Properties predicted by machine learning for possibly hypothetical materials

Q: What does ML-r2SCAN+rVV10 with HSE06 band edges give for Cu on Mg's site in Mg6HfS8 (Fm-3m) (remark: further charges may be stable)?
A: The ε(+/0) − Ev is 0.62 eV.

Task: estimate the ML-HSE06 result for Pm on Zn's site in ZnMoTeO6 (P21212) (remark: further charges may be stable; 4f levels left out).
Answer: ε(+/0) − Ev 3.38 eV

Task: estimate the ML-DD-RSH-CAM result for Ba(Na) in Na₂Se (Fm3̄m, cubic) (remark: further charges may be stable).
Answer: ε(+/0) − Ev 4.09 eV

Task: estimate the ML-r2SCAN+rVV10 with HSE06 band edges result for Cl(O) in Fr₂O (Fm3̄m, cubic) (remark: further charges may be stable).
Answer: ε(+/0) − Ev 1.88 eV

Task: estimate the ML-r2SCAN+rVV10 with HSE06 band edges result for Sr(Ag) in Ag₂Al₂Te₃S (C2, monoclinic) (remark: further charges may be stable).
Answer: ε(+/0) − Ev 2.07 eV

Task: estimate the ML-HSE06 result for F on S's site in BPS4 (I222) (remark: further charges may be stable).
Answer: ε(+/0) − Ev 1.02 eV

Task: estimate the ML-r2SCAN with HSE06 band edges result for Al(Mg) in MgPdPt₂O₆ (Cmmm, orthorhombic) (remark: further charges may be stable).
Answer: ε(+/0) − Ev 1.80 eV

Task: estimate the ML-HSE06 result for S(N) in Ba₃Ta₂O₅N₂ (Cmc2₁, orthorhombic) (remark: further charges may be stable).
Answer: ε(+/0) − Ev 2.65 eV

Task: estimate the ML-HSE06 result for Sr on Ba's site in Ba2CaAl2P4 (C2/m) (remark: further charges may be stable).
Answer: ε(+/0) − Ev 0.01 eV

Q: What does ML-r2SCAN with HSE06 band edges give for interstitial Mg in MgSO4 (Cmcm) (remark: further charges may be stable)?
A: The ε(+/0) − Ev is 4.91 eV.

Q: What does ML-r2SCAN+rVV10 with HSE06 band edges give for Pm(Hg) in HgCdSeS (R3m, rhombohedral) (remark: further charges may be stable; 4f levels left out)?
A: The ε(+/0) − Ev is 0.65 eV.

Q: What does ML-r2SCAN with HSE06 band edges give for S(P) in SrGe₂P₂ (P4₂mc, tetragonal) (remark: further charges may be stable)?
A: The ε(+/0) − Ev is 1.13 eV.